Calculated results with some random noise added

Q: What does approximate HSE06 give for the Al–N complex (AlC–NC) in cubic diamond (carbon)?
A: The Eb for Al_{C}^{-} + N_{C}^{-} ⇌ (Al_{C}–N_{C})^{2-} (isolated defects minus complex) is 1.57 eV.

Task: estimate the approximate HSE06 result for the Sc–O complex (Sc_{Si}–O_{i}) in 4H-silicon carbide.
Answer: Eb for neutral pair from neutral constituents (isolated defects minus complex) 1.28 eV

Task: estimate the approximate HSE06 result for Ga on Zr's site next to Sc on Zr's site in monoclinic ZrO2 (P21/c) (remark: the host may rearrange around Ga_Zr–Sc_Zr(0)).
Answer: Eb for Ga_{Zr}^{0} + Sc_{Zr}^{0} ⇌ (Ga_{Zr}–Sc_{Zr})^{0} (isolated defects minus complex) 1.08 eV

Task: estimate the approximate HSE06 result for the B–vacancy complex (BAl–VN) in w-aluminum nitride (remark: B_Al–v_N can rearrange into a lower defect).
Answer: Eb for B_{Al}^{0} + V_{N}^{0} ⇌ (B_{Al}–V_{N})^{0} (isolated defects minus complex) 0.78 eV